## delafossite PtCoO2(0001) on cubic lead telluride (111)
ML-r2SCAN+rVV10 with HSE06 band edges results
remark: this method failed a lab check
hole barrier: 0.87 eV

## monoclinic niobium diarsenide (10-1) on titanium dioxide (101) (I41/amd)
ML-r2SCAN+rVV10 with HSE06 band edges results
remark: this method failed a lab check
hole barrier: 3.33 eV

## CsCl-type PrHg(110) on perovskite SrBiO3(010)
ML-r2SCAN+rVV10 with HSE06 band edges results
remark: this method failed a lab check; 4f levels left out
hole barrier: 1.32 eV

## hexagonal niobium gallium carbide (0001) on tetragonal silver gallium selenide (101)
ML-r2SCAN+rVV10 with HSE06 band edges results
remark: this method failed a lab check
hole barrier: 1.07 eV